Estimates, from a fitted model

ML-estimated χ [eV]
Al0.62In0.38P = 3.95
GeO = 3.72
NCl4 = 4.15
K9CeNd3I21 = 2.85
CsCa0.98Tm0.02Br1.42I1.58 = 1.31
Zn1.11Ge0.89N2 = 3.81
BaNa2SiSe4 = 2.79
CsAg = 1.68
Tl3GaBr3Cl9 = 5.36
As0.6P0.4 = 4.03
Sm4Se3N2 = 3.24